Estimates from a network trained on simulations for materials that may not exist.

With ML-DFT-HSE06, we obtain for Mo on the Ta site (MoTa) in sulvanite-type copper tantalum telluride (remark: further charges may be stable) a (0/+) level relative to the valence band maximum of 0.8 eV.
Calculations on P vacancy in Cd2GeP4 (space group Pnma) with ML-r2SCAN with HSE06 band edges (remark: further charges may be stable) yield a (0/+) level relative to the valence band maximum of 0.6 eV.
Calculations on antisite Nb on the Si sublattice (NbSi) in Ca₃ZrNb₆Si₃O₂₆ (space group C2/m) with ML-DD-RSH-CAM (remark: further charges may be stable) yield a (0/+) level relative to the valence band maximum of 5.1 eV.
With ML-r2SCAN with HSE06 band edges, we obtain for interstitial O (Oᵢ) in X1 phase yttrium monosilicate (remark: further charges may be stable) a (0/+) level relative to the valence band maximum of 1.1 eV.